Formula	Symmetry	Theory	Predicted E_g [eV]
potassium lithium yttrium antimonide KLi2YSb2	P-3m1	ML-HSE06	0.6
zinc gallium telluride ZnGa2Te4	Imma	ML-HSE06	0.0
Rb2Ag2TeS	Pmmn	ML-HSE06	2.2
potassium zinc molybdenum fluoride KZnMoF6	Imma	ML-HSE06	3.8